Crystal	Space group	Theory	Predicted band gap [eV]
Hf₄Rh₃Zn	I4/mmm, #139	ML-r2SCAN	0.00